Values estimated by a neural network for known or invented materials (not simulated directly)

* Mg2CrGa6 (space group P6/mmm): ML-r2SCAN (remark: probably metallic, and in good metals electrons carry most of the heat) minimum lattice thermal conductivity 0.750 W/(m K)
* Ag5Ga7 (space group No. 12): ML-r2SCAN transverse sound speed 1.57 km/s
* Sc3Al2Te2Pt3Rh (space group No. 2): ML-r2SCAN interband ε2 (5 eV) 10.1
* BiCrN3 (space group No. 146): ML-r²SCAN + spin-orbit coupling conduction spin splitting 98.2 meV
* Y6AuAl3 (space group No. 11): ML-r2SCAN density 5.25 g/cm³
* Ca4Ga7Ni2B (space group C2221): ML-r2SCAN (remark: probably metallic, and in good metals electrons carry most of the heat) minimum lattice thermal conductivity 0.86 W/(m K)
* C18H24CdN10O6 (space group No. 2): ML-r²SCAN+rVV10 shifted to the HSE06 gap onset of direct absorption at 10 per μm 4.75 eV
* CaTa2S6 (space group No. 162): ML-r2SCAN distance to the next conduction band 0.07 eV
* Hf4ZnGa5Ir (space group No. 47): ML-r2SCAN least unscreened plasma energy over polarisations 2.83 eV
* TiNb4Mo5 (space group No. 123): ML-r2SCAN bulk over shear modulus 3.81
* Ba17Al3Zn3Ir3 (space group No. 15): ML-r²SCAN+rVV10 states at Fermi level 0.63 per eV per atom
* NaSr2IO6 (space group No. 14): ML-r²SCAN shifted to the HSE06 gap + spin-orbit coupling birefringence at 589 nm 0.0099
* 1:2 ordered perovskite Ba3MgTa2O9: ML-r2SCAN predicted gap slope with log volume -0.76 eV
* Sr4PtBO3N (space group P-1): ML-r²SCAN + spin-orbit coupling conduction spin splitting 0.0 meV
* Fr3NaMn2Cl9 (space group No. 164): ML-r²SCAN+U+rVV10 spin polarisation of current 100 %
* YLa2Sn6 (space group No. 191): ML-r2SCAN width of hyperbolic range 0.000 eV